Q: What does ML-r2SCAN give for the (20-21) surface of TaCo3AsP [P-6m2]?
A: The surface formation energy is 1.86 J/m^2.

Task: estimate the ML-r2SCAN+rVV10 result for Ti2O (0001)/YMg (111) (remark: this method failed a lab check).
Answer: W_sep 2.84 J/m^2